{"formula": "GeTe", "sg": "Cmcm", "case": "V_Te^0, under tellurium-rich conditions", "xc": "ML-HSE06+D3", "formation energy [eV]": 1.76}